Estimated by a model fitted to DFT

Compound & Space group & System & Method & Result \\
\hline
Al2O3 & - & Re on interstitial sites, q = +1, θ-phase & estimated r2SCAN & migration enthalpy 1.02 eV \\
monoclinic ZrO2 & P21/c & N_i interstitial beside substitutional Sn on the Zr sublattice & ML-predicted HSE06 & binding energy at E_F = the host's own trapped hole's level 0.44 eV \\